Estimated by a model fitted to DFT

Task: estimate the ML-predicted r2SCAN+rVV10 result for P-3m1 La2O2Se(0001) on R-3m Bi2Se3(0001).
Answer: separation work 0.48 J/m²

Task: estimate the ML-predicted r2SCAN+rVV10 result for cubic Laves phase PrPt2(100) deposited on tetragonal CZTSe(001) (remark: this method failed a lab check: work of separation).
Answer: separation work 2.55 J/m²

Task: estimate the ML-predicted r2SCAN+rVV10 result for P4/nmm LiOH(001) on P-3m1 MgI2(0001).
Answer: separation work 0.17 J/m²

Task: estimate the ML-predicted r2SCAN+rVV10 result for rhombohedral PdCoO2(01-12) deposited on bcc sodium(100).
Answer: separation work 1.39 J/m²

Q: What does ML-predicted r2SCAN+rVV10 give for rock-salt thulium nitride (100) deposited on monoclinic tantalum pentoxide (110)?
A: The separation work is 1.28 J/m².

Task: estimate the ML-predicted r2SCAN+rVV10 result for cubic ZrMo2(110) deposited on cubic zirconium dodecaboride (110).
Answer: separation work 6.21 J/m²

Q: What does ML-predicted r2SCAN+rVV10 give for cubic dysprosium dihydride (111) deposited on cubic actinium dihydride (111)?
A: The separation work is 0.94 J/m².

Task: estimate the ML-predicted r2SCAN+rVV10 result for chromium(110) on a barium tungstate (101) substrate (remark: this method failed a lab check: a work of adhesion's change between two substrates).
Answer: ideal work of separation (W_sep) 0.7 J/m²

Q: What does ML-predicted r2SCAN+rVV10 give for tetragonal trinickel phosphide (110) deposited on cubic ScPt3(100)?
A: The separation work is 3.32 J/m².

Q: What does ML-predicted r2SCAN+rVV10 give for Pm-3m HfRu(110) on P21/c LaTaO4(100) (remark: this method failed a lab check: work of separation)?
A: The separation work is 1.45 J/m².

Q: What does ML-predicted r2SCAN+rVV10 give for β-Mo2N(001) deposited on β′-TaRu(101)?
A: The separation work is 4.56 J/m².

Q: What does ML-predicted r2SCAN+rVV10 give for cubic PtAl(110) deposited on fluorite-type nickel disilicide (110)?
A: The separation work is 2.79 J/m².

Task: estimate the ML-predicted r2SCAN+rVV10 result for Fm-3m CoSi2(110) on Fd-3m YPt2(111).
Answer: separation work 3.43 J/m²

Task: estimate the ML-predicted r2SCAN+rVV10 result for orthorhombic Cu3Sn(001) deposited on cubic YPd3(110).
Answer: separation work 2.76 J/m²

Task: estimate the ML-predicted r2SCAN+rVV10 result for cubic LaMg2(110) deposited on tantalum nitride (11-20) (P-62m).
Answer: separation work 3.01 J/m²

Task: estimate the ML-predicted r2SCAN+rVV10 result for Pnma Cs2S(100) on I-4 Cu2ZnSnS4(100).
Answer: separation work 0.57 J/m²